formula, space group, system, theory, remark, result
tetragonal GaCoHf₄, "P4/nbm, tetragonal", (1 1 0)-oriented surface, ML-DFT-r2SCAN, -, surface energy γ 2.01 J m-2
Ni(111) deposited on B-type pentoxide-structured Nb₂O₅(111), -, -, ML-r2SCAN+rVV10 with HSE06 band edges, -, electron barrier height 0.59 eV
amorphous Hf0.5Y0.5O1.5N0.17 on GaN, -, -, ML-r2SCAN with hybrid band edges, a learned potential made the glass; this method failed a lab check, conduction band lineup (Hf₀.₅Y₀.₅O₁.₅N₀.₁₇ measured from GaN) 1.53 eV
HfScTa2Ti2, Fmm2, -, ML-DFT-r2SCAN, -, E_f 0.09 eV per atom
tetragonal Be₂Ni₃Fe, "P4/mmm, tetragonal", -, ML-DFT-r2SCAN, without LO-TO splitting, highest optical phonon frequency at Γ 541 1/cm
P-4m2 AlInP2(100) [zincblende (110)] on Pnma Sb2Se3(100), -, -, ML-r2SCAN+rVV10 with HSE06 band edges, -, valence band lineup (AlInP₂ measured from Sb₂Se₃) 0.15 eV
cubic Hf₂Sm₂S₇, "Fd3̄m, cubic", -, ML-DFT-r2SCAN, 4f levels left out, predicted electronic band gap 1.33 eV
"amorphous TiO₂–ZrO₂–Nb₂O₅ (48.7 mol% TiO₂, 45.5 mol% ZrO₂, 5.8 mol% Nb₂O₅)", -, -, ML-r2SCAN with HSE06's shift, a learned potential made the glass; this method failed a lab check, predicted optical band gap (Tauc) 4.19 eV